crystal; method; remark; effective work function [eV]
Ca3Mo on top of HfSiO4; ML-r²SCAN; "a learned potential made the glass; this method failed a lab check"; 3.7
Bi3Fe on top of HfO2, with 7 O/nm² at the interface; ML-r²SCAN; "a learned potential made the glass; this method failed a lab check"; 5.0
crystalline ScAlN2 on top of HfO2, with 4.5 O/nm² at the interface; ML-r²SCAN; "a learned potential made the glass; this method failed a lab check"; 4.2
crystalline TaC on top of Al2O3; ML-r²SCAN; "a learned potential made the glass; this method failed a lab check"; 3.8
largely disordered TiZr on top of ZrO2, with 4.5 O/nm² at the interface; ML-r²SCAN; "a learned potential made the glass; this method failed a lab check"; 3.5
Tc3Zr on top of ZrO2; ML-r²SCAN; "a learned potential made the glass; this method failed a lab check"; 4.0
crystalline Y3Cd on top of HfO2, with 4.5 O/nm² at the interface; ML-r²SCAN; "a learned potential made the glass; this method failed a lab check"; 3.4
Lu3Hf on amorphous ZrO2; ML-r²SCAN; "a learned potential made the glass; this method failed a lab check"; 3.6